Surrogate-model predictions

Q: What does ML-predicted r2SCAN meta-GGA give for I migration by the vacancy mechanism in C (Fd-3m) (diamond-cubic, on C's site, paired with a vacancy of C, charge 0)?
A: The migration barrier is 9.82 eV.

Task: estimate the ML-predicted r2SCAN meta-GGA result for Ga migration by the interstitial mechanism in In2O3 (Ia-3) (bixbyite, charge +3).
Answer: migration barrier 1.02 eV